Rough figures, taken from calculations and perturbed at random.

Property: (0/-1) thermodynamic transition level below the conduction band edge; system: a nearest-neighbor Al_Si–Al_Si pair in β-Si3N4; approximate HSE06 value: about 5.3 eV.
Approximate HSE06 (-1/-2) thermodynamic transition level below the conduction band edge for B on C's site next to Cl on C's site in 4H-SiC (P63mc): about -0.05 eV.
For N on O's site next to N on O's site in HfO2 (Pca21) (remark: N_O–N_O(+4) may not be converged), the (+4/+3) thermodynamic transition level below the conduction band edge at the approximate HSE06 level of theory is about 4.98 eV.
The predicted (+4/+2) thermodynamic transition level below the conduction band edge for Mg on Hf's site next to S on O's site in monoclinic HfO2 (P21/c) (remark: Mg_Hf–S_O(+4) may not be converged), using approximate HSE06, is 4.59 eV.
